Formula, Space group, Functional, Electron effective mass along c [m0]
SrPtTeO6, "P312, no. 149", ML-r²SCAN, 4.2
Na2CaZnAs2, Pmc21, ML-r²SCAN, 0.138